Machine-learning estimates, not calculations

Formula & Space group & Case & Theory & Remark & Result \\
\hline
InGaZnO4 & P2/m & Nb on Zn's site next to interstitial F, an ordered alloy & ML-HSE06 hybrid DFT & - & binding energy (positive if they attract) (Fermi level at mid-gap) 1.31 eV \\
theta-Al2O3 & C2/m & Ni on Al's site next to interstitial Cu & surrogate HSE06 hybrid DFT & shallow levels aren't counted & transition level above valence band (-1/-2) 6.5 eV \\
elemental silicon (Si) & - & defect pair of a manganese interstitial and a substitutional platinum dopant & ML-predicted HSE06 hybrid DFT & - & binding energy (positive if they attract) (Pt_Si(-1) + Mn_i(+1) → Pt_Si–Mn_i(0)) 1.45 eV \\
zinc-blende InP & F-43m & As on In's site next to Li on In's site & estimated HSE06 hybrid DFT & - & binding energy (positive if they attract) (Fermi level at the valence band's top) 0.73 eV \\
4H-SiC & P63mc & P on Si's site next to Se on C's site & estimated HSE06 hybrid DFT & - & binding energy (positive if they attract) (P_Si(+1) + Se_C(0) + e⁻ → P_Si–Se_C(0)) 1.01 eV \\
bixbyite In2O3 & Ia-3 & La on In's site next to Mo on In's site & ML-predicted HSE06 hybrid DFT & shallow levels aren't counted & transition level below conduction band (+3/+2) 0.96 eV \\
aluminium nitride (AlN) & - & defect pair of a native aluminum interstitial and a chlorine substitutional on nitrogen & estimated HSE06 hybrid DFT & - & binding energy (positive if they attract) (between neutral defects) 1.46 eV \\
α-quartz silicon(IV) oxide & - & defect pair of a vacant silicon site and an aluminum substitutional on silicon & surrogate HSE06 hybrid DFT & shallow levels aren't counted & transition level above valence band (-4/-5) 6.27 eV \\